Estimated by a model fitted to DFT

Within ML-predicted r2SCAN+rVV10, LiZn(100) grown on GaAs(110) (remark: this method failed a lab check: work of separation) is found to have a work per unit area to separate the interface into two free surfaces of 1.18 J/m2.
Within ML-predicted r2SCAN+rVV10, ZnRh<sub>2</sub>O<sub>4</sub>(110) grown on RbHoSe<sub>2</sub>(10-14) is found to have a work per unit area to separate the interface into two free surfaces of 1.44 J/m2.
Within ML-predicted r2SCAN+rVV10, P6/mmm HfB2(10-11) on Cmcm YSi(010) is found to have a work per unit area to separate the interface into two free surfaces of 2.86 J/m2.
Within ML-predicted r2SCAN+rVV10, NbIr<sub>3</sub>(100) grown on Mg(10-11) is found to have a work per unit area to separate the interface into two free surfaces of 3.8 J/m2.